Estimates, from a fitted model

For each compound: ML-estimated highest optical mode frequency [cm⁻¹]; ML-estimated enthalpy of formation [eV/atom]; ML-estimated melting temperature T_m [K]; ML-estimated thermal conductivity λ [W/(m K)]; ML-estimated atomic volume [Å³/atom]
Na4GeS4, 410 -1.18 1023 1.4 22.6
ZnFe2Se3, 270 -0.51 1323 3.5 21.4
LaSbO4 (lanthanum orthoantimonate), 750 -2.67 1971 3.8 14.29
Zn0.65Cu0.35Ti2O5, 830 -2.84 1750 2.7 11.12
Cs2NaGaF6, 530 -3.11 1055 1.4 17.18
Zn0.87Co0.13O, 590 -1.73 1887 11 11.87
trigonal Li2EuMnV2O8 (P-3), 910 -2.66 1377 2.2 12.05
GaCu(PS3)2 (P2/c), 590 -0.48 880 2.3 20.5
Zn2PtC2, 1100 0.10 1319 16 12.43
DyBiPIO8, 980 -2.03 1304 1.1 14.21
Na3AsSe4, 290 -0.81 824 0.9 25.3
CaNaH3, 1000 -0.49 972 5.3 13.30
GeV2O7, 1000 -2.18 1019 4.2 13.29
NaLa0.96Sm0.04W2O8, 920 -2.67 1515 2.4 13.56
SmFeTe3, 200 -0.88 1302 0.9 26.6
Mg2As1.55P0.45O7 (C2/m), 1100 -2.34 1441 3.7 11.55
KFeMo2O8, 950 -1.98 1223 2.7 16.38
Tl2NiF6, 550 -1.96 826 1.2 15.63
orthorhombic Eu4Br5O2 (Immm), 300 -2.72 1222 1.3 26.7
NaFeH2CO5, 2700 -1.54 827 3.1 10.15
Sr3Ho2O5Br2, 590 -3.35 1995 1.9 19.05
ordered AlGa0.75In0.25O3, 800 -2.80 1951 6.0 10.12
PrAgGe2, 210 -0.60 1317 14 21.0
Mg0.65Bi4.35Se7, 210 -0.42 1024 0.8 27.8